These calculated values have been blurred a little, so none is exact

approximate HSE06 predicts that interstitial H next to interstitial O in InGaZnO4 (space group P2/m) (an ordered alloy) has a transition level above valence band (+1/-1) of 1.89 eV. approximate HSE06 predicts that substitutional Zn on the Al site with one Hf atom in place of a host Al atom as its nearest neighbour in α-Al2O3 has a location of ε(+2/+1) above the valence band edge of 0.4 eV. approximate HSE06 gives the first-neighbour pair formed by the Si-on-Al substitution and the Si_Al substitutional defect in wurtzite AlN (remark: at or just beyond a band edge in HSE06) a thermodynamic charge transition level (0/-2) from the valence band of 6 eV. approximate HSE06 gives Al on Si's site next to S on Si's site in silicon an energy of the +1/0 transition above the valence band top of 0.36 eV. approximate HSE06 gives Al on Hf's site next to a vacancy of O in ferroelectric orthorhombic HfO2 a (-1/-3) level measured from the valence band maximum of 4.76 eV. approximate HSE06 predicts that S on C's site next to interstitial F in 4H-SiC has a thermodynamic +1/0 level above the valence band of 2.82 eV. approximate HSE06 gives Be on the Ga sublattice in the first coordination shell of Li occupying one Ga site in wurtzite GaN (remark: the host may rearrange around Be_Ga–Li_Ga(+1); the host may rearrange around Be_Ga–Li_Ga(0)) a (+1/0) level measured from the valence band maximum of 0.07 eV. approximate HSE06 predicts that lithium in place of one magnesium atom beside aluminum in place of one magnesium atom in MgO (space group Fm-3m) has a ε(+1/0) above the valence band maximum of 0.06 eV. approximate HSE06 gives B replacing a Si atom next to a vacant O site in hafnon, HfSiO4 (remark: B_Si–v_O(-4) has rearranged away from the named sites; some electrons of B_Si–v_O(-4) may be the host's own; B_Si–v_O(-4) may not be converged) a transition level above valence band (-1/-4) of 6.96 eV. approximate HSE06 gives the nearest-neighbour pair of a single O vacancy and one F atom in place of a host O atom in rhombohedral LaAlO3 (space group R-3c) a +3/+2 charge-state transition energy above the VBM of 3.81 eV. approximate HSE06 gives a copper atom occupying a zinc site in wurtzite ZnO a +1/0 thermodynamic level (from VBM) of 0.14 eV. approximate HSE06 predicts that La on Zr's site next to Mg on Hf's site in Hf0.5Zr0.5O2 in hafnia's polar orthorhombic form, with Hf and Zr in alternate (001) planes (remark: the host may rearrange around La_Zr–Mg_Hf(-1)) has a ε(-1/-3) above the valence band maximum of 2.05 eV. approximate HSE06 gives a complex of the N monovacancy and B on the N sublattice at nearest-neighbour separation in h-BN (remark: B_N–v_N(-2) has rearranged away from the named sites; B_N–v_N(-3) has rearranged away from the named sites; B_N–v_N(-3) may not be converged; at or just beyond a band edge in HSE06) a thermodynamic charge transition level (-2/-3) from the valence band of 5.68 eV. approximate HSE06 gives a complex of a single Ga vacancy and Mg substituting for Ga at nearest-neighbour separation in zinc-blende GaP (remark: Mg_Ga–v_Ga can rearrange into a lower defect) an energy of the -3/-4 transition above the valence band top of 1.73 eV. approximate HSE06 gives the C_O-Ge_Si pair in alpha-quartz SiO2 (space group P3221) (remark: C_O–Ge_Si can rearrange into a lower defect) a position of the -1/-2 level above the VBM of 5.71 eV. approximate HSE06 gives the B_Be-V_Be pair in wurtzite BeO a thermodynamic charge transition level (+2/+1) from the valence band of 0.79 eV. approximate HSE06 predicts that a complex of F at an O site and a V_Sc vacancy in bixbyite Sc2O3 (remark: the host may rearrange around F_O–v_Sc(+1)) has an energy of the +1/-2 transition above the valence band top of 1.62 eV.